Al0.75Ga0.25As/GaAs0.375P0.625 on AlAs0.125P0.875(001); ML-HSE06+SOC (remark: this method failed a lab check); conduction band lineup (GaAs₀.₃₇₅P₀.₆₂₅ measured from Al₀.₇₅Ga₀.₂₅As) 0.36 eV
Hg0.5625Mg0.4375S0.625Se0.375/In0.5Ga0.5As on InP(001); ML-HSE06+SOC (remark: this method failed a lab check); conduction band lineup (In₀.₅Ga₀.₅As measured from Hg₀.₅₆₂₅Mg₀.₄₃₇₅S₀.₆₂₅Se₀.₃₇₅) 0.12 eV
InGaP (In content 81.25%)/In₀.₅₆₂₅Ga₀.₄₃₇₅As₀.₈₁₂₅P₀.₁₈₇₅ heterojunction (substrate: GaAs(001)); ML-HSE06+SOC (remark: this method failed a lab check); conduction band lineup (In₀.₅₆₂₅Ga₀.₄₃₇₅As₀.₈₁₂₅P₀.₁₈₇₅ measured from In₀.₈₁₂₅Ga₀.₁₈₇₅P) -0.23 eV
InGaP (In content 25%)/SiSn (Sn content 6.25%) heterojunction (substrate: InP(001)); ML-HSE06+SOC (remark: this method failed a lab check); conduction band lineup (Si₀.₉₃₇₅Sn₀.₀₆₂₅ measured from In₀.₂₅Ga₀.₇₅P) -0.58 eV
AlGaAs (Al content 12.5%)/InP heterojunction (substrate: GaAs(001)); ML-HSE06+SOC (remark: this method failed a lab check); conduction band lineup (InP measured from Al₀.₁₂₅Ga₀.₈₇₅As) -0.23 eV
Al₀.₈₇₅Ga₀.₁₂₅As₀.₅P₀.₅/InGaP (In content 12.5%) heterojunction (substrate: GaP(001)); ML-HSE06+SOC (remark: this method failed a lab check); conduction band lineup (In₀.₁₂₅Ga₀.₈₇₅P measured from Al₀.₈₇₅Ga₀.₁₂₅As₀.₅P₀.₅) 0.46 eV
Cd0.125Zn0.875O/GaN on In0.25Al0.75N(10−10); ML-HSE06+SOC (remark: this method failed a lab check); conduction band lineup (GaN measured from Cd₀.₁₂₅Zn₀.₈₇₅O) 0.60 eV
InAs/InAsP (P content 18.75%) heterojunction (substrate: AlAs₀.₂₅Sb₀.₇₅(001)); ML-HSE06+SOC (remark: this method failed a lab check); conduction band lineup (InAs₀.₈₁₂₅P₀.₁₈₇₅ measured from InAs) 0.09 eV
AlSb/In₀.₇₅Al₀.₂₅P₀.₃₁₂₅Sb₀.₆₈₇₅ heterojunction (substrate: In₀.₂₅Ga₀.₇₅As(001)); ML-HSE06+SOC (remark: this method failed a lab check); conduction band lineup (In₀.₇₅Al₀.₂₅P₀.₃₁₂₅Sb₀.₆₈₇₅ measured from AlSb) -0.16 eV
In₀.₁₂₅Al₀.₁₈₇₅Ga₀.₆₈₇₅P/GaPSb (Sb content 12.5%) heterojunction (substrate: GaP(001)); ML-HSE06+SOC (remark: this method failed a lab check); conduction band lineup (GaP₀.₈₇₅Sb₀.₁₂₅ measured from In₀.₁₂₅Al₀.₁₈₇₅Ga₀.₆₈₇₅P) 0.04 eV
InGaAs (In content 87.5%)/GaAsSb (Sb content 75%) heterojunction (substrate: InP(001)); ML-HSE06+SOC (remark: this method failed a lab check); conduction band lineup (GaAs₀.₂₅Sb₀.₇₅ measured from In₀.₈₇₅Ga₀.₁₂₅As) 0.78 eV
AlAs0.8125P0.1875/In0.375Al0.625P on GaP(001); ML-HSE06+SOC (remark: this method failed a lab check); conduction band lineup (In₀.₃₇₅Al₀.₆₂₅P measured from AlAs₀.₈₁₂₅P₀.₁₈₇₅) 0.05 eV
In₀.₃₁₂₅Ga₀.₆₈₇₅As₀.₇₅Sb₀.₂₅/GaSb heterojunction (substrate: GaSb(001)); ML-HSE06+SOC (remark: this method failed a lab check); conduction band lineup (GaSb measured from In₀.₃₁₂₅Ga₀.₆₈₇₅As₀.₇₅Sb₀.₂₅) 0.71 eV
MgS0.1875Se0.8125/In0.625Al0.3125Ga0.0625P on InP(001); ML-HSE06+SOC (remark: this method failed a lab check); conduction band lineup (In₀.₆₂₅Al₀.₃₁₂₅Ga₀.₀₆₂₅P measured from MgS₀.₁₈₇₅Se₀.₈₁₂₅) -0.34 eV
CdS/AlGaAs (Al content 62.5%) heterojunction (substrate: Zn₀.₂₅Cd₀.₇₅Se(001)); ML-HSE06+SOC (remark: this method failed a lab check); conduction band lineup (Al₀.₆₂₅Ga₀.₃₇₅As measured from CdS) 0.74 eV
InAlAs (In content 50%)/InP heterojunction (substrate: GaAs(001)); ML-HSE06+SOC (remark: this method failed a lab check); conduction band lineup (InP measured from In₀.₅Al₀.₅As) -0.29 eV
InAlAs (In content 87.5%)/AlGaSb (Al content 93.75%) heterojunction (substrate: AlSb(001)); ML-HSE06+SOC (remark: this method failed a lab check); conduction band lineup (Al₀.₉₃₇₅Ga₀.₀₆₂₅Sb measured from In₀.₈₇₅Al₀.₁₂₅As) 1.31 eV
In₀.₆₈₇₅Al₀.₀₆₂₅Ga₀.₂₅P/MgSSe (Se content 12.5%) heterojunction (substrate: GaAs(110)); ML-HSE06+SOC (remark: this method failed a lab check); conduction band lineup (MgS₀.₈₇₅Se₀.₁₂₅ measured from In₀.₆₈₇₅Al₀.₀₆₂₅Ga₀.₂₅P) 0.48 eV
GaAs/Zn₀.₄₃₇₅Mg₀.₅₆₂₅S₀.₆₈₇₅Te₀.₃₁₂₅ heterojunction (substrate: Ge(110)); ML-HSE06+SOC (remark: this method failed a lab check); conduction band lineup (Zn₀.₄₃₇₅Mg₀.₅₆₂₅S₀.₆₈₇₅Te₀.₃₁₂₅ measured from GaAs) 0.34 eV
AlP/Al0.75Ga0.25As0.75Sb0.25 on GaAs(001); ML-HSE06+SOC (remark: this method failed a lab check); conduction band lineup (Al₀.₇₅Ga₀.₂₅As₀.₇₅Sb₀.₂₅ measured from AlP) 0.52 eV
SiGe (Ge content 59.375%)/Ge heterojunction (substrate: Si₀.₀₃Ge₀.₉₇(110)); ML-HSE06+SOC (remark: this method failed a lab check); conduction band lineup (Ge measured from Si₀.₄₀₆₂₅Ge₀.₅₉₃₇₅) 0.08 eV
Ge/GeSn (Sn content 3.125%) heterojunction (substrate: Si(001)); ML-HSE06+SOC (remark: this method failed a lab check); conduction band lineup (Ge₀.₉₆₈₇₅Sn₀.₀₃₁₂₅ measured from Ge) -0.05 eV
GaAsSb (Sb content 62.5%)/InAsP (P content 62.5%) heterojunction (substrate: InP(110)); ML-HSE06+SOC (remark: this method failed a lab check); conduction band lineup (InAs₀.₃₇₅P₀.₆₂₅ measured from GaAs₀.₃₇₅Sb₀.₆₂₅) -0.38 eV
SiGe (Ge content 56.25%)/SiGe (Ge content 21.875%) heterojunction (substrate: Ge(001)); ML-HSE06+SOC (remark: this method failed a lab check); conduction band lineup (Si₀.₇₈₁₂₅Ge₀.₂₁₈₇₅ measured from Si₀.₄₃₇₅Ge₀.₅₆₂₅) -0.33 eV